Estimates, from a fitted model

For each compound: ML-estimated refractive index; ML-estimated static dielectric constant; ML-estimated modulus of rigidity [GPa]
CO₃P₂Pb₂ | 2.54, 18, 17.8
Ca₀.₄₀₅Sr₀.₃₂₅₉Hg₀.₀₁₀₁Ba₀.₂₅₉F₂ | 1.44, 7.9, 32.5
Fe₀.₉₈Mn₀.₀₂CuSO [P4/nmm] | 3.74, 16, 25.5
EuTiAg0.6Na0.4O4 | 2.23, 35, 62
BrLiO₃ | 1.71, 6.6, 19.4
O₄PtSr₂ | 2.20, 12, 56
Be0.29Zn0.71Se | 2.43, 9, 33.8
Ag₀.₉₆Li₀.₀₄Cl | 2.01, 11, 7.5
CdSb2Si | 3.94, 15, 24.8
Y0.1Sm1.9O3 | 2.02, 17, 59
SrBr2O6 | 1.69, 6.9, 16.2
Na1.6Rb0.4CaS2O8 | 1.53, 7.1, 23.1
BrF [P21/c] | 1.87, 4.6, 6.0
Mg0.997Al1.991Cr0.002Cu0.01O4 | 1.69, 8, 105
BaK₄O₁₂W₃ | 1.72, 9, 17.3
Bi₃ClFe₄S₈ | 3.54, 34, 23.2
Cs₂O₁₂Se₃Sr₂ | 1.60, 7.6, 15.9
CdH₄O₁₀P₂Sr₂ | 1.66, 9, 31.1
GdNdO₃ | 2.09, 25, 68
MgNb₂Se₆ | 3.51, 26, 23.8
Ca₂I₂Na₄O₁₈Se₃ | 1.68, 7.8, 22.4
PtS₄ScY | 2.91, 17, 35.2
CsCuI₃ | 1.58, 9, 6.0
Hg₃Te₄ | 3.90, 25, 13.2
Pb₀.₅₈Ba₀.₄₂Br₂ | 2.11, 20, 8.5
AlBiH₃LiO₁₀P₂ | 1.79, 14, 40.6
CoN₂O₂S₂ | 1.95, 5.8, 13.9
Co₂Ge₇Li₃O₂₂Sc₃ | 1.83, 10, 49.7
O₁₂Sm₂W₃ | 1.96, 11, 34.3
BaCaO₆Sn₂ | 2.00, 19, 93
F₆MnPb | 1.80, 18, 21.8
I₄Li₂Mn | 1.99, 7.8, 8.1